Estimates for ideal, clean interfaces

Within ML-predicted r2SCAN+rVV10, a B2 HoMg(110)/cubic FeNi3(110) junction is found to have an interface separation energy of 3.5 J m-2. Within ML-predicted r2SCAN+rVV10, a trigonal ZrS2(0001)/cubic BP(111)B junction is found to have an interface separation energy of 0.5 J m-2. a hexagonal SrPd5(0001)/orthorhombic IrSi(010) junction was studied in ML-predicted r2SCAN+rVV10, where its interface separation energy equals 3.7 J m-2. a NaTl-type LiGa(111)/hexagonal Na3As(0001) junction was studied in ML-predicted r2SCAN+rVV10 (remark: this method failed a lab check: work of separation), where its interface separation energy equals 0.7 J m-2. I-42d CuInSe2(110) on Pm-3m ScF3(110) was studied in ML-predicted r2SCAN+rVV10, where its interface separation energy equals 0.8 J m-2. Cmce Ga(001) on Pm-3m TiRe(100) was studied in ML-predicted r2SCAN+rVV10, where its interface separation energy equals 4.3 J m-2. an orthorhombic Sr2Ta2O7(010)/cubic LiBr(100) junction was studied in ML-predicted r2SCAN+rVV10, where its interface separation energy equals 0.6 J m-2. Within ML-predicted r2SCAN+rVV10, P42/mnm TaO2(101) on I-42d AgAlS2(103) (remark: this method failed a lab check: work of separation) is found to have an interface separation energy of 1.3 J m-2.